1. CsBa4Si5 (space group Cmcm): ML-r2SCAN+rVV10 bulk elastic modulus 27 GPa
2. La2SnI8 (space group C2/m): ML-r2SCAN+rVV10 electron band mass 1.5 mₑ
3. SrAg2S2 (space group I41/amd): ML-DFT (r2SCAN) hole mass 1.0 mₑ
4. (221) CaZnGe2O6 surface (space group C2/c), from the bulk band edges: ML-hybrid DFT (HSE06) ionisation energy 8.3 eV
5. PbZn16Si7O40 (space group Cm), neutral vacancy on the Pb sublattice, μ_Pb at the Pb-rich limit: ML-DFT (r2SCAN) defect formation enthalpy ΔH_f 6.0 eV
6. Ra3SrZn2Te2O12 (space group R3m), H interstitial defect: ML-r2SCAN with HSE06 band edges (remark: further charges may be stable) E(+1/0) - E_VBM 2.8 eV
7. TaRh3/beryllium telluride (001) metal-semiconductor junction: ML-DFT (r2SCAN) interface energy per unit area 1.1 J m⁻²
8. Cs2BeGeSe4 (space group P-31m), Se on the Ge site: ML-hybrid DFT (HSE06) (remark: further charges may be stable) E(0/−1) - E_VBM 1.8 eV
9. Lu3Ga5O12 (space group Ia-3d), P replacing O, at the chemical potential limit most favorable to the defect: ML-r2SCAN with HSE06 band edges (remark: further charges may be stable) formation energy ΔE_f with the Fermi level at the center of the bandgap 4.2 eV
10. BeCdGa2PtS6 (space group P-1), neutral vacancy on the Ga sublattice, μ_Ga at the Ga-rich limit: ML-DFT (r2SCAN) defect formation enthalpy ΔH_f 3.7 eV
11. magnesium orthosilicate (100) covered by rhenium(0001): ML-r2SCAN+rVV10 with HSE06 band edges Schottky barrier height for electrons 3.2 eV
12. P4/mmm MnAl(201) on P63/mmc NiSb(0001): ML-r2SCAN+rVV10 (remark: this method failed a lab check) work of separation W_sep 3.5 J m⁻²